Estimates, from a fitted model

Columns: ML-estimated compression modulus [GPa]; ML-estimated tensile modulus [GPa]; ML-estimated maximum zone-centre phonon frequency [wavenumbers]
GaAu3O6 (C2/m): 114 124 681
Al(BrO3)3: 26.4 46.6 915
TcH2 (Fm-3m): 177 217 1326
Cs2ReBr6: 12.8 16.5 234
Ga12Ru4O: 115 164 381
AuIn3: 60 43.5 134
NaTeO3: 65 91 747
Tb2CdO4 (I-4): 131 130 594
CrC0.9118N0.0282: 277 392 720
Ti2TlN: 158 182 562
Y2Zn3Ge6: 80 113 249
BiFe2NbO7: 135 143 800
Cs3Yb3MnS8: 35.2 45.7 365
calcium ferrite-type SrSm2O4: 110 146 578
Zr4Ge2O (Fd-3m): 151 197 445
InO: 93 77 505
Al0.54Fe0.46O2H: 144 214 1977
EuSi (C2/c): 53 87 298
TiSiO4: 173 241 1041
TlTeH5 (Pnma): 10.5 15.0 2311
AgAuSe4: 37.0 42.7 231
Lu0.1Gd0.9MnO3: 171 178 649
LuZn2O4 (I4_1/a): 147 150 659
O6SeY2: 141 156 834